Estimates for ideal, clean interfaces

Within estimated r2SCAN+rVV10, Ca(001) bonded to C54-type TiSi2(010) (remark: this method has passed no lab check, and failed one on pairs that react) is found to have an interface separation energy of 2.03 J m⁻².
the HgIn(10-14)/LaPd3(100) interface was studied in estimated r2SCAN+rVV10, where its work of separation per unit area equals 2.78 J m⁻².